{"formula": "a-GeAsSe (atomic ratio Ge:As:Se = 41:17:42)", "xc": "ML-r2SCAN with HSE06's shift", "remark": "a learned potential made the glass; this method failed a lab check", "estimated Tauc gap [eV]": 0.87}